Machine-learning estimates, not calculations

According to ML-estimated r2SCAN+rVV10, a MgCu2-type YPt2(111)/NaCl-type potassium hydride (100) junction (remark: this method failed a lab check: work of separation) has a work of separation (WoS) of 1.03 J/m².

According to ML-estimated r2SCAN+rVV10, a monoclinic niobium diarsenide (001)/orthorhombic scandium monosilicide (010) junction has a work of separation (WoS) of 2.3 J/m².